Estimates for ideal, clean interfaces

Pm-3m Ti3AlC(100) on Cmcm ScGe(001); ML-predicted r2SCAN+rVV10; interfacial work of separation: 2.83 J m-2